Estimates, from a fitted model

Columns: ML-estimated band gap E_g [eV]; ML-estimated Debye temperature [kelvin]; ML-estimated low-frequency dielectric constant; ML-estimated volume per atom [Å^3]
CrSnTe₃: 0.20, 181, 19, 28.8
EuNiSnS₄: 1.5, 260, 15, 21.9
Zn0.97Cd0.03Te: 2.2, 223, 10, 28.2
CdS₀.₆₆Se₀.₃₄ [F-43m]: 2.1, 202, 9, 25.9
CuGa0.07Cr0.93O2: 3.1, 459, 9, 10.91
Al₀.₂Ga₁.₈Te₃: 1.2, 195, 13, 31.2
Cs₂Sn₃TeSe₈ [P2₁2₁2₁]: 1.7, 142, 12, 33.7
SrDyO(BO₃): 5.9, 414, 12, 13.19
Hg0.4Mg0.6Se: 1.7, 190, 12, 26.7
CsCl₀.₉₂O₀.₀₈: 5.8, 138, 6.6, 38.3
ReO₂.₄Si₀.₆: 1.6, 399, 13, 11.49
ordered YbTe₂.₅S₆.₅: 1.2, 177, 17, 25.8
Cd₀.₅Zn₀.₃₈S₀.₅Se₀.₆₂ [P6₃mc]: 2.2, 220, 10, 24.2
KTa₃O₈ [Cmcm]: 4.1, 344, 35, 14.26
CaGe0.92Si0.08O3: 4.8, 624, 16, 11.18
Bi₀.₁₅Sb₁.₈₅Se₃: 1.0, 175, 90, 27.1